{"compound": "YAgSnS3", "space_group": "P2_1/m", "system": "evaluated at temperature T = 300 K", "method": "ML-r2SCAN+rVV10", "heat capacity weighted anharmonic linewidth percent of frequency": 6.49}
{"compound": "Te3As4S3", "space_group": "C2/m", "system": "evaluated at temperature T = 300 K", "method": "ML-r²SCAN", "heat capacity weighted anharmonic linewidth percent of frequency": 5.99}